Compound & Symmetry & System & Functional & Remark & Result \\
\hline
Gd$_3$LuO$_6$ & C2 & Zr substitutional on Lu, in the growth limit that most favours this defect & ML-r2SCAN with HSE06 band edges & further charges may be stable & formation energy with the Fermi level at midgap -1.5 eV \\
CaSr$_2$P$_2$ & Ibam & Cs substitutional on Sr, in the growth limit that most favours this defect & ML-r2SCAN+rVV10 with HSE06 band edges & further charges may be stable & formation energy with the Fermi level at midgap 1.0 eV \\
KNaPr2Te4 & C2 & interstitial Co, in the growth that favours it most & ML-r2SCAN+rVV10 with HSE06 band edges & further charges may be stable & formation energy with the Fermi level at midgap 1.4 eV \\
Lu$_2$SrO$_4$ & Pnma & Ho substitutional on Sr, in the growth limit that most favours this defect & ML-r2SCAN with HSE06 band edges & further charges may be stable & formation energy with the Fermi level at midgap -0.7 eV \\
BiSbO$_4$ & C2/c & F substitutional on O, in the growth limit that most favours this defect & ML-r2SCAN with HSE06 band edges & further charges may be stable & formation energy with the Fermi level at midgap -0.2 eV \\
TiMo$_3$Ba$_4$O$_{12}$ & P1 & O-site vacancy, in the growth limit that most favours this defect & ML-r2SCAN with HSE06 band edges & further charges may be stable & formation energy with the Fermi level at midgap 0.7 eV \\
Sc14SnSO21 & I23 & Ti on Sn's site, in the growth that favours it most & ML-r2SCAN with HSE06 band edges & further charges may be stable & formation energy with the Fermi level at midgap 1.5 eV \\
W$_2$LaLiO$_8$ & P$\bar{1}$ & La antisite on the W site, in the growth limit that most favours this defect & ML-r2SCAN with HSE06 band edges & further charges may be stable & formation energy with the Fermi level at midgap 3.7 eV \\
ordered CdSnAs$_{1.5}$P$_{0.5}$ & C2 & S substitutional on As, in the growth limit that most favours this defect & ML-r2SCAN with HSE06 band edges & further charges may be stable & formation energy with the Fermi level at midgap 0.4 eV \\
ordered Mg$_{0.5}$Cd$_{0.25}$Zn$_{0.25}$Te & I$\bar{4}$2m & Co substitutional on Cd, in the growth limit that most favours this defect & ML-r2SCAN+rVV10 with HSE06 band edges & further charges may be stable & formation energy with the Fermi level at midgap 0.5 eV \\
TiSnO4 & Cmmm & interstitial Ag & an ML model of the study of a defect (r2SCAN, against HSE06's band edges) & further charges may be stable & defect formation energy at mid-gap under the most favorable growth conditions 3.7 eV \\
Ga$_4$CdP$_4$S & R3m & Pr substitutional on Ga, in the growth limit that most favours this defect & ML-r2SCAN with HSE06 band edges & further charges may be stable & formation energy with the Fermi level at midgap 2.3 eV \\
LaAs$_2$ & Cc & Ni substitutional on As, in the growth limit that most favours this defect & ML-r2SCAN with HSE06 band edges & further charges may be stable & formation energy with the Fermi level at midgap 1.8 eV \\
Be2AsP & I41md & C on As's site, in the growth that favours it most & ML-r2SCAN+rVV10 with HSE06 band edges & further charges may be stable & formation energy with the Fermi level at midgap 1.9 eV \\
Te & P3$_1$21 & Mg at an interstitial site, in the growth limit that most favours this defect & ML-r2SCAN+rVV10 with HSE06 band edges & further charges may be stable & formation energy with the Fermi level at midgap 1.7 eV \\
Ta$_4$Li$_2$O$_{11}$ & R$\bar{3}$c & O-site vacancy, in the growth limit that most favours this defect & ML-r2SCAN with HSE06 band edges & further charges may be stable & formation energy with the Fermi level at midgap -1.0 eV \\
AlHg$_2$CuSe$_4$ & I$\bar{4}$ & H at an interstitial site, in the growth limit that most favours this defect & ML-r2SCAN+rVV10 with HSE06 band edges & further charges may be stable & formation energy with the Fermi level at midgap 1.2 eV \\
Bi$_2$PbO$_4$ & Pnma & N substitutional on O & an ML model of the study of a defect (r2SCAN, against HSE06's band edges) & further charges may be stable & defect formation energy at mid-gap under the most favorable growth conditions 2.7 eV \\
In$_2$Bi$_4$Te$_9$ & P$\bar{3}$c1 & As substitutional on Te, in the growth limit that most favours this defect & ML-r2SCAN+rVV10 with HSE06 band edges & further charges may be stable & formation energy with the Fermi level at midgap 0.5 eV \\
ZnMg$_2$SeS$_2$ & Cmc2$_1$ & Ni substitutional on Zn, in the growth limit that most favours this defect & ML-r2SCAN with HSE06 band edges & further charges may be stable & formation energy with the Fermi level at midgap 0.6 eV \\
Bi2O2(SO4) & C2/c & Br on O's site, in the growth that favours it most & ML-r2SCAN with HSE06 band edges & further charges may be stable & formation energy with the Fermi level at midgap 2.2 eV \\
Be$_2$HgTe$_3$ & Cmc2$_1$ & Hg antisite on the Be site, in the growth limit that most favours this defect & ML-r2SCAN+rVV10 with HSE06 band edges & further charges may be stable & formation energy with the Fermi level at midgap 0.2 eV \\
α-Mg$_3$Sb$_2$ & - & Ni substitutional on Sb, in the growth limit that most favours this defect & ML-r2SCAN+rVV10 with HSE06 band edges & further charges may be stable & formation energy with the Fermi level at midgap 1.7 eV \\
BiGeSe4 & P-1 & Al on Ge's site, in the growth that favours it most & ML-r2SCAN with HSE06 band edges & further charges may be stable & formation energy with the Fermi level at midgap 0.2 eV \\